These calculated values have been blurred a little, so none is exact

Crystal  Space group  Case  Functional  Remark  Result
4H-CSi  -  P–P complex (P_Si–P_Si)  approximate hybrid DFT (HSE06)  -  binding energy (positive if they attract) (Fermi level at mid-gap) -0.41 eV
monoclinic O₂Zr  P2₁/c, No. 14  vacancy–H complex (Va_Zr–Hᵢ)  approximate hybrid DFT (HSE06)  the host may rearrange around v_Zr–H_i(0); the host may rearrange around v_Zr(0); v_Zr can rearrange into a lower defect  binding energy (positive if they attract) (between neutral defects) 4.46 eV
β-N₄Si₃  -  P–H complex (P_Si–Hᵢ)  approximate hybrid DFT (HSE06)  -  binding energy (positive if they attract) (between neutral defects) 3.82 eV
o-HfO₂  Pca2₁, No. 29  C–Sr complex (C_O–Sr_Hf)  approximate hybrid DFT (HSE06)  C_O–Sr_Hf(+4) has rearranged away from the named sites; C_O–Sr_Hf(+4) may not be converged; the host may rearrange around C_O(+6); C_O(+6) may not be converged  binding energy (positive if they attract) (C_O(+6) + Sr_Hf(-2) → C_O–Sr_Hf(+4)) 3.16 eV
diamond-cubic Ge  Fd3̄m, No. 227  As–O complex (As_Ge–Oᵢ)  approximate hybrid DFT (HSE06)  -  binding energy (positive if they attract) (Fermi level at the conduction band's bottom) 0.08 eV
monoclinic ordered Hf₀.₅Zr₀.₅O₂  Pc, No. 7  F–vacancy complex (F_O–Va_Hf), ordered alloy phase  approximate hybrid DFT (HSE06)  the host may rearrange around F_O–v_Hf(0); F_O–v_Hf can rearrange into a lower defect; the host may rearrange around v_Hf(-1); v_Hf can rearrange into a lower defect  binding energy (positive if they attract) (F_O(+1) + v_Hf(-1) → F_O–v_Hf(0)) 0.76 eV
low quartz (O₂Si)  -  F–S complex (F_O–S_O)  approximate hybrid DFT (HSE06)  the host may rearrange around F_O(0)  binding energy (positive if they attract) (between neutral defects) 1.24 eV
zincite (OZn)  -  Si–vacancy complex (Si_Zn–Va_Zn)  approximate hybrid DFT (HSE06)  -  binding energy (positive if they attract) (Fermi level at mid-gap) 2.31 eV
alpha-GaN  -  As–As complex (As_N–As_N)  approximate hybrid DFT (HSE06)  -  binding energy (positive if they attract) (between neutral defects) 0.33 eV
rutile SnO2  P42/mnm  N on O's site next to Ta on Sn's site  approximate hybrid DFT (HSE06)  -  binding energy (positive if they attract) (N_O(0) + Ta_Sn(+1) → N_O–Ta_Sn(+1)) -0.51 eV
sapphire (Al₂O₃)  -  C–Mg complex (C_Al–Mg_Al)  approximate hybrid DFT (HSE06)  C_Al–Mg_Al(-4) has rearranged away from the named sites; the host may rearrange around C_Al–Mg_Al(-4); C_Al–Mg_Al(-4) may not be converged; the host may rearrange around C_Al(-3)  binding energy (positive if they attract) (C_Al(-3) + Mg_Al(-1) → C_Al–Mg_Al(-4)) -0.81 eV
diamond cubic Si  Fd3̄m, No. 227  Se–O complex (Se_Si–Oᵢ)  approximate hybrid DFT (HSE06)  -  binding energy (positive if they attract) (between neutral defects) 0.23 eV
zinc-blende SeZn  F4̄3m, No. 216  Cl–vacancy complex (Cl_Se–Va_Zn)  approximate hybrid DFT (HSE06)  -  binding energy (positive if they attract) (Cl_Se(+1) + v_Zn(-2) → Cl_Se–v_Zn(-1)) 1.45 eV
bixbyite In₂O₃  -  Al–Zn complex (Al_In–Zn_In)  approximate hybrid DFT (HSE06)  -  binding energy (positive if they attract) (Al_In(0) + Zn_In(-1) → Al_In–Zn_In(-1)) -0.1 eV
sphalerite-type CdTe  -  cadmium divacancy (Va_Cd–Va_Cd)  approximate hybrid DFT (HSE06)  v_Cd–v_Cd(0) can rearrange into a lower defect; the host may rearrange around v_Cd–v_Cd(0); v_Cd–v_Cd can rearrange into a lower defect  binding energy (positive if they attract) (between neutral defects) 0.69 eV
rhombohedral AlLaO₃  R3̄c, No. 167  Sr–Sr complex (Sr_La–Sr_La)  approximate hybrid DFT (HSE06)  -  binding energy (positive if they attract) (Fermi level at mid-gap) 0.05 eV
h-BN  P63/mmc  Be on B's site next to Mg on B's site  approximate hybrid DFT (HSE06)  Be_B–Mg_B(+2) can rearrange into a lower defect  binding energy (positive if they attract) (Be_B(0) + Mg_B(+1) + h⁺ → Be_B–Mg_B(+2)) 1.22 eV
wurtzite AlN  -  S–Ti complex (S_N–Ti_Al)  approximate hybrid DFT (HSE06)  -  binding energy (positive if they attract) (S_N(+1) + Ti_Al(-1) → S_N–Ti_Al(0)) 1.45 eV
cuprite (Cu₂O)  -  Na–Na complex (Na_Cu–Na_Cu)  approximate hybrid DFT (HSE06)  -  binding energy (positive if they attract) (between neutral defects) 0.27 eV
2H-Se₂W  P6₃/mmc, No. 194  Nb–O complex (Nb_W–O_Se)  approximate hybrid DFT (HSE06)  -  binding energy (positive if they attract) (Fermi level at the valence band's top) 0.27 eV
tetragonal O₃SrTi  -  Al–F complex (Al_Ti–F_O)  approximate hybrid DFT (HSE06)  sensitive to the host's soft mode; the perfect host can distort, which the reference lacks  binding energy (positive if they attract) (Al_Ti(0) + F_O(+1) → Al_Ti–F_O(+1)) -0.11 eV
monoclinic indium gallium zinc oxide InGaZnO₄  P2/m, No. 10  W–Zn complex (W_In–Zn_Ga), ordered alloy phase  approximate hybrid DFT (HSE06)  -  binding energy (positive if they attract) (Fermi level at the conduction band's bottom) 0.26 eV
hexagonal La2O3  P-3m1  Y on La's site next to Y on La's site  approximate hybrid DFT (HSE06)  -  binding energy (positive if they attract) (between neutral defects) 0.37 eV
α-quartz GeO2  P3121  N on O's site next to P on Ge's site  approximate hybrid DFT (HSE06)  -  binding energy (positive if they attract) (N_O(0) + P_Ge(+1) → N_O–P_Ge(+1)) -0.16 eV
hafnon (HfO₄Si)  -  Si–Si complex (Si_Hf–Si_Hf)  approximate hybrid DFT (HSE06)  some electrons of Si_Hf–Si_Hf(-4) may be the host's own; Si_Hf–Si_Hf(-4) may not be converged  binding energy (positive if they attract) (Si_Hf(-2) + Si_Hf(-2) → Si_Hf–Si_Hf(-4)) 0.23 eV
cubic calcium fluoride CaF₂  Fm3̄m, No. 225  Na–vacancy complex (Na_Ca–Va_Ca)  approximate hybrid DFT (HSE06)  Na_Ca–v_Ca(-3) may not be converged  binding energy (positive if they attract) (Na_Ca(-1) + v_Ca(-2) → Na_Ca–v_Ca(-3)) -1.12 eV